Machine-learning estimates, not calculations

rhombohedral KLuS2(10-14) on top of hexagonal Li3As(10-10) was studied in ML-r2SCAN+rVV10, where its work of separation W_sep equals 0.56 J/m².
Within ML-r2SCAN+rVV10, I4/mmm Mn2Au(001) on Fm-3m ZrC(100) is found to have a work of separation W_sep of 3.56 J/m².
Within ML-r2SCAN+rVV10, the interface between Ti(0001) and LaAlO3(10−10) (remark: this method failed a lab check: a work of adhesion's change between two substrates) is found to have a work of separation W_sep of 2.23 J/m².
Within ML-r2SCAN+rVV10, inverse perovskite Ti3InN(110) on top of simple cubic Po(100) is found to have a work of separation W_sep of 2.81 J/m².
Within ML-r2SCAN+rVV10, Ca(111) on Co-ended CoSi(111) (FeSi structure) (remark: this method has passed no lab check, and failed one on pairs that react) is found to have a work of separation W_sep of 2.31 J/m².
Within ML-r2SCAN+rVV10, cubic LaMg2(100) on top of MgCu2-type ZrW2(100) is found to have a work of separation W_sep of 3.09 J/m².
CaF2-type NiSi2(110) on top of cubic AlP(110) was studied in ML-r2SCAN+rVV10 (remark: this method failed a lab check: work of separation), where its work of separation W_sep equals 1.62 J/m².
Within ML-r2SCAN+rVV10, tetragonal TaRu(101) on top of orthorhombic PtGe2(101) is found to have a work of separation W_sep of 3.57 J/m².
Within ML-r2SCAN+rVV10, I-42d CuAlTe2(110) on Pm-3m CsPbBr3(110) is found to have a work of separation W_sep of 0.35 J/m².
Within ML-r2SCAN+rVV10, cubic ZrN(100) on top of tetragonal Ga2Te5(101) (remark: this method failed a lab check: work of separation) is found to have a work of separation W_sep of 1.23 J/m².
Within ML-r2SCAN+rVV10, cubic TlBr(110) on top of tetragonal SnO2(100) is found to have a work of separation W_sep of 0.52 J/m².
Cu3Au-type NbIr3(100) on top of orthorhombic CuSe2(101) was studied in ML-r2SCAN+rVV10, where its work of separation W_sep equals 3.63 J/m².
Within ML-r2SCAN+rVV10, tetragonal PtS(110) on top of cubic perovskite RbCaF3(100) is found to have a work of separation W_sep of 0.54 J/m².
Within ML-r2SCAN+rVV10, the interface between RuAl(110) and LaScO3(100) (remark: this method failed a lab check: a work of adhesion's change between two substrates) is found to have a work of separation W_sep of 1.6 J/m².
Within ML-r2SCAN+rVV10, cubic ScAl3(110) on top of NaCl-type LiI(110) (remark: this method failed a lab check: work of separation) is found to have a work of separation W_sep of 0.85 J/m².
Within ML-r2SCAN+rVV10, cubic NiAl(110) on top of tetragonal Ni2B(101) is found to have a work of separation W_sep of 3.85 J/m².
Within ML-r2SCAN+rVV10, cubic Mo3Ga(100) on top of tetragonal YSi2(001) is found to have a work of separation W_sep of 3.64 J/m².
Within ML-r2SCAN+rVV10, cubic TaIr3(100) on top of γ-Ni(100) is found to have a work of separation W_sep of 5.49 J/m².
Within ML-r2SCAN+rVV10, anti-ThCr2Si2-type Gd2BiO2(103) on top of rhombohedral Ba3Nb2O8(01-12) (remark: this method failed a lab check: work of separation) is found to have a work of separation W_sep of 1.12 J/m².
Within ML-r2SCAN+rVV10, the interface between Re(0001) and β-gallia-structured Ga2O3(100) (remark: this method failed a lab check: a work of adhesion's change between two substrates) is found to have a work of separation W_sep of 1.1 J/m².
Within ML-r2SCAN+rVV10, P-3m1 PtSe2(0001) on Fm-3m YSb(100) is found to have a work of separation W_sep of 0.49 J/m².
Within ML-r2SCAN+rVV10, Pm-3m Ni3Si(110) on P4132 Ta3Al2C(100) is found to have a work of separation W_sep of 5.11 J/m².
Within ML-r2SCAN+rVV10, cubic TiN(100) on top of cubic BaO(100) (remark: this method failed a lab check: work of separation) is found to have a work of separation W_sep of 0.8 J/m².
Within ML-r2SCAN+rVV10, the interface between Ca(001) and VB(111) (remark: this method has passed no lab check, and failed one on pairs that react) is found to have a work of separation W_sep of 2.19 J/m².